These notes report only estimates from a machine-learned model of what the named methods would give, not calculations or measurements. Some random noise has been added.

For the binding energy (drop in energy from two distant neutral defects to one neutral pair) of Sr on a host lattice site as a nearest neighbour of interstitial N in germanium, estimated HSE06 yields 2.11 eV.
In estimated HSE06, the interstitial trapping energy (energy before capture minus energy after, neutral charge states throughout) associated with Si containing one F atom in an interstitial position attached to a vacancy decorated with two Sn on adjacent substitutional sites is 2.6 eV.
The estimated r2SCAN+rVV10 value of the relaxed interfacial work of separation for the In(101)-on-MoN(0001) (δ-MoN structure) interface carrying Cl at a coverage of 0.54 ML (remark: this method has passed no lab check, and failed one on pairs that react) is about 1.3 J/m2.
Estimated defect-defect binding energy for the Cr_i defect and a single F interstitial on neighbouring sites in Ge (remark: all defects neutral) (estimated HSE06): 0.78 eV.
The estimated r2SCAN+rVV10 data give the separation energy per unit area (after relaxation, impurity kept on the side that minimizes the energy) for the interface between Os(0001) and CrB-type VB(111) containing an amount of S equivalent to 1/3 ML (remark: this method has passed no lab check, and failed one on pairs that react) as 2.1 J/m2.
